ML estimates for possibly hypothetical materials:

formula & symmetry & case & method & work function [eV] \\
\hline
Pd6InAl & P4/mmm & (101) surface & ML-DFT (r2SCAN) & 4.6 \\